Surrogate-model predictions

ML-predicted r²SCAN+rVV10 run on monoclinic TaAs2(20-1)/orthorhombic Ni2Si(101) junction finished: ideal work of separation (W_sep) = 2.5 J/m^2
ML-predicted r²SCAN+rVV10 run on tetragonal PrOI(001)/rhombohedral InF3(11-20) junction finished: ideal work of separation (W_sep) = 0.4 J/m^2
ML-predicted r²SCAN+rVV10 run on cubic TiC(100)/cubic TiIr3(100) junction finished: ideal work of separation (W_sep) = 4.2 J/m^2
ML-predicted r²SCAN+rVV10 run on Cmcm Ca3VN3(100) on P-3m1 Ge2Sb2Te5(0001) finished: ideal work of separation (W_sep) = 0.8 J/m^2
ML-predicted r²SCAN+rVV10 run on R-3c InF3(10-14) on Pnma Ca2Si(011) finished: ideal work of separation (W_sep) = 3.2 J/m^2
ML-predicted r²SCAN+rVV10 run on orthorhombic BaPd(010)/tetragonal LaOF(100) junction (remark: this method failed a lab check: work of separation) finished: ideal work of separation (W_sep) = 0.6 J/m^2
ML-predicted r²SCAN+rVV10 run on cubic V3Si(110)/palmierite-type Sr3V2O8(01-12) junction (remark: this method failed a lab check: work of separation) finished: ideal work of separation (W_sep) = 1.8 J/m^2
ML-predicted r²SCAN+rVV10 run on tetragonal Sn(100)/orthorhombic IrGe(101) junction finished: ideal work of separation (W_sep) = 1.9 J/m^2
ML-predicted r²SCAN+rVV10 run on L12 VRh3(111)/A15 Cr3Si(111) junction finished: ideal work of separation (W_sep) = 5 J/m^2
ML-predicted r²SCAN+rVV10 run on body-centered cubic Na(100)/tetragonal K2HgO2(001) junction (remark: this method failed a lab check: work of separation) finished: ideal work of separation (W_sep) = 0.4 J/m^2
ML-predicted r²SCAN+rVV10 run on R32 Ni3Se2(10-11) on Pm-3m LaPb3(110) finished: ideal work of separation (W_sep) = 1.3 J/m^2
ML-predicted r²SCAN+rVV10 run on cubic LaPd3(111)/α-Th(111) junction finished: ideal work of separation (W_sep) = 2.7 J/m^2
ML-predicted r²SCAN+rVV10 run on hexagonal YB2(11-20)/cubic TmAu(110) junction finished: ideal work of separation (W_sep) = 2.4 J/m^2
ML-predicted r²SCAN+rVV10 run on Pnma SrTa2O6(100) on P4/nmm SrTiN2(001) finished: ideal work of separation (W_sep) = 0.9 J/m^2
ML-predicted r²SCAN+rVV10 run on hexagonal Zr3Al3C5(0001)/trigonal Nd2O2Se(0001) junction (remark: this method failed a lab check: work of separation) finished: ideal work of separation (W_sep) = 1.6 J/m^2
ML-predicted r²SCAN+rVV10 run on hexagonal Ti(10-11)/tetragonal Mo2N(001) junction finished: ideal work of separation (W_sep) = 4.7 J/m^2
ML-predicted r²SCAN+rVV10 run on P42/mnm MgSb2O6(101) on P21/c HfO2(10-1) finished: ideal work of separation (W_sep) = 1.5 J/m^2
ML-predicted r²SCAN+rVV10 run on hexagonal Mg(10-11)/rhombohedral RbTmO2(10-14) junction (remark: this method failed a lab check: work of separation) finished: ideal work of separation (W_sep) = 0.8 J/m^2
ML-predicted r²SCAN+rVV10 run on Y(0001)/B-terminated MgB2(10−14) interface (remark: this method has passed no lab check, and failed one on pairs that react) finished: separation work = 2.9 J/m^2
ML-predicted r²SCAN+rVV10 run on tetragonal Si3Ge(110) [diamond structure (100)]/scheelite-type SrZnF4(001) junction finished: ideal work of separation (W_sep) = 0.8 J/m^2
ML-predicted r²SCAN+rVV10 run on hexagonal WC(10-10)/orthorhombic CrB(010) junction finished: ideal work of separation (W_sep) = 6.6 J/m^2
ML-predicted r²SCAN+rVV10 run on cubic TaN(100)/orthorhombic InGaN2(110) [wurtzite (10-10)] junction (remark: this method failed a lab check: work of separation) finished: ideal work of separation (W_sep) = 1.9 J/m^2
ML-predicted r²SCAN+rVV10 run on CsCl-type PrMg(110)/hexagonal InN(11-20) junction (remark: this method failed a lab check: work of separation) finished: ideal work of separation (W_sep) = 2.4 J/m^2
ML-predicted r²SCAN+rVV10 run on orthorhombic YFeO3(100)/orthorhombic CdP2(100) junction finished: ideal work of separation (W_sep) = 1.1 J/m^2
ML-predicted r²SCAN+rVV10 run on tetragonal Sn(110)/hexagonal LaSeF(10-14) junction (remark: this method failed a lab check: work of separation) finished: ideal work of separation (W_sep) = 0.7 J/m^2
ML-predicted r²SCAN+rVV10 run on orthorhombic Pb2OClF(010)/cubic TiCoSb(100) junction finished: ideal work of separation (W_sep) = 1 J/m^2
ML-predicted r²SCAN+rVV10 run on hexagonal Ti(10-11)/orthorhombic GeS(100) junction (remark: this method failed a lab check: work of separation) finished: ideal work of separation (W_sep) = 3.4 J/m^2
ML-predicted r²SCAN+rVV10 run on cubic ZrO2(110)/hexagonal AlN(11-20) junction finished: ideal work of separation (W_sep) = 2.1 J/m^2
ML-predicted r²SCAN+rVV10 run on hexagonal close-packed Lu(10-11)/β-Co(100) junction finished: ideal work of separation (W_sep) = 3.8 J/m^2
ML-predicted r²SCAN+rVV10 run on cubic ErSb(100)/tetragonal Ni3P(100) junction finished: ideal work of separation (W_sep) = 2.4 J/m^2
ML-predicted r²SCAN+rVV10 run on body-centered cubic Li(100)/rhombohedral LaAlO3(11-20) junction (remark: this method failed a lab check: work of separation) finished: ideal work of separation (W_sep) = 1.2 J/m^2
ML-predicted r²SCAN+rVV10 run on monoclinic HgCdO2(100)/orthorhombic RuSb2(101) junction finished: ideal work of separation (W_sep) = 1.4 J/m^2